Estimated by a model fitted to DFT

At the ML-estimated HSE06 level, the first-neighbour pair formed by Se substituting for O and the Nb_Hf substitutional defect in HfO2 [Pca21] (remark: shallow levels aren't counted) shows a thermodynamic charge transition level (+5/+3) from the valence band of 0.91 eV.

At the ML-predicted HSE06 level, the nearest-neighbour pair of F occupying one O site and As occupying one Ti site in rutile TiO2 (remark: shallow levels aren't counted) shows a E(0/-1) − E_VBM of 3.18 eV.

According to ML-predicted HSE06, Ti on W's site next to interstitial O in 2H-WS2 (remark: shallow levels aren't counted) has a location of ε(0/-1) above the valence band edge of 0.37 eV.

At the ML-predicted HSE06 level, P on Si's site next to interstitial Fe in 4H-SiC (remark: shallow levels aren't counted) shows a +2/+1 level relative to the VBM of 1.54 eV.

At the ML-HSE06 level, a single La atom replacing In adjacent to the Sb-on-In substitution in zinc-blende InP (remark: shallow levels aren't counted) shows a +2/+1 thermodynamic level (from VBM) of 0.83 eV.

According to ML-predicted HSE06, a single Ag atom replacing Ga and the Hf_Ga substitutional defect side by side in wurtzite GaN (remark: shallow levels aren't counted) has a location of ε(0/-1) above the valence band edge of 1.18 eV.

According to ML-predicted HSE06, the nearest-neighbour pair of Ti substituting for Si and a single La atom replacing Si in β-Si3N4 (remark: shallow levels aren't counted) has a ε(+1/0) referenced to the valence band edge of 0.67 eV.

According to ML-estimated HSE06, a F interstitial paired with interstitial Li in zinc-blende SiGe (an ordered alloy) (remark: shallow levels aren't counted) has a transition level above valence band (+2/0) of 0.06 eV.

At the ML-predicted HSE06 level, Mn substituting for Zr in the first coordination shell of an interstitial C atom in monoclinic ZrO2 (remark: shallow levels aren't counted) shows a ε(-1/-2) − E_V of 3.77 eV.

According to ML-estimated HSE06, substitutional F on the P site directly beside the Ga vacancy in zinc-blende GaP (remark: shallow levels aren't counted) has a ε(0/-1) above the valence band maximum of 0.65 eV.

At the ML-estimated HSE06 level, substitutional Se on the O sublattice next to Zn substituting for Si in α-quartz SiO2 (remark: shallow levels aren't counted) shows a thermodynamic +3/+2 level above the valence band of 0.62 eV.

At the ML-HSE06 level, the nearest-neighbour pair of a single Si atom replacing Ge and the Y_Ge substitutional defect in quartz-type GeO2 (remark: shallow levels aren't counted) shows a thermodynamic charge transition level (+1/0) from the valence band of 1.19 eV.

At the ML-HSE06 level, the nearest-neighbour pair of a single O interstitial and the Y-on-Hf substitution in HfZrO4 [Pc] (an ordered alloy) (remark: shallow levels aren't counted) shows a location of ε(-1/-3) above the valence band edge of 2.4 eV.

At the ML-HSE06 level, Fe at a site normally held by Al and a single Be atom replacing Al side by side in wurtzite AlN (remark: shallow levels aren't counted) shows a location of ε(-1/-2) above the valence band edge of 3.94 eV.

At the ML-estimated HSE06 level, the W_Ga-O_i pair in beta-Ga2O3 [C2/m] (remark: shallow levels aren't counted) shows a position of the +3/+1 level above the VBM of 1.48 eV.

According to ML-HSE06, S in place of one O atom paired with substitutional Sc on the In sublattice in bixbyite In2O3 (remark: shallow levels aren't counted) has a position of the +6/+4 level above the VBM of 0.66 eV.

At the estimated HSE06 level, a nearest-neighbor pair of an extra, interstitial N atom and a Li_i interstitial in ZB GaAs (remark: shallow levels aren't counted) shows a location of ε(+1/0) above the valence band edge of 0.19 eV.

At the estimated HSE06 level, the Sc_C substitutional defect adjacent to one Si atom in place of a host C atom in diamond (remark: shallow levels aren't counted) shows an energy of the +1/0 transition above the valence band top of 2.56 eV.

According to estimated HSE06, Ga on Y's site next to Zn on Y's site in cubic Y2O3 [Ia-3] (remark: shallow levels aren't counted) has a 0/-1 thermodynamic level (from VBM) of 1.3 eV.

According to estimated HSE06, the Si_La-Sn_La complex in hexagonal La2O3 (remark: shallow levels aren't counted) has a 0/-2 charge-state transition energy above the VBM of 4.64 eV.

According to ML-predicted HSE06, Ge on Si's site next to a vacancy of Si in c-Si (remark: shallow levels aren't counted) has a E(+1/0) − E_VBM of 0.21 eV.

At the ML-predicted HSE06 level, iron substituting for beryllium next to a hydrogen atom at an interstitial site in wurtzite BeO (remark: shallow levels aren't counted) shows a transition level for +2/+1 relative to the VBM of 2.16 eV.

At the ML-estimated HSE06 level, the F_O-Fe_Zr pair in zircon, ZrSiO4 (remark: shallow levels aren't counted) shows a +2/+1 level, VBM-referenced of 0.3 eV.

According to ML-predicted HSE06, the Be_Al-P_Al pair in θ-Al2O3 (remark: shallow levels aren't counted) has a thermodynamic charge transition level (+2/+1) from the valence band of 0.07 eV.

According to estimated HSE06, As on O's site next to Zn on Hf's site in hafnon, HfSiO4 (remark: shallow levels aren't counted) has an energy of the -1/-2 transition above the valence band top of 3.56 eV.

According to ML-HSE06, a nearest-neighbor pair of a Fe_Sc substitution and boron in place of one scandium atom in bixbyite Sc2O3 (remark: shallow levels aren't counted) has a transition level for 0/-1 relative to the VBM of 3.2 eV.

According to estimated HSE06, a vacancy of In next to a vacancy of Zn in InGaZnO4 [P2/m] (an ordered alloy) (remark: shallow levels aren't counted) has a -1/-2 charge-state transition energy above the VBM of 1.56 eV.

According to estimated HSE06, a Be atom occupying a Sn site beside B on the Sn site in rutile SnO2 (remark: shallow levels aren't counted) has a transition level above valence band (+2/+1) of 0.23 eV.

At the ML-estimated HSE06 level, a complex of Re substituting for W and Re in place of one W atom in 2H-WSe2 (remark: shallow levels aren't counted) shows a (+2/+1) level measured from the valence band maximum of 0.49 eV.